Estimates for ideal, clean interfaces

ML-r2SCAN+rVV10 gives Cmcm HfSi2(010) on Pm-3m NdZn(100) a work of separation of 3.59 J/m².
ML-r2SCAN+rVV10 gives MgAu(100) covered by Sb₂Te(0001) a work of separation of 1.16 J/m².
ML-r2SCAN+rVV10 predicts that P63/mmc VP(10-10) on Pm-3m TiTc(110) has a work of separation of 4.04 J/m².
ML-r2SCAN+rVV10 gives Fm-3m TiN(100) on Cmcm SrSn(111) a work of separation of 0.84 J/m².